# Properties predicted by machine learning for real and hypothetical materials (not simulated directly)

* AgCa2GaTe4 [I-42m]: ML-r2SCAN+rVV10 and r2SCAN maximum longitudinal piezoelectric voltage coefficient 201 mV m/N
* Sc2MoB6 [P6/mmm]: ML-DFT (r2SCAN) mean imaginary dielectric constant ε₂ due to interband transitions at wavelengths of 800 to 2500 nm 28.3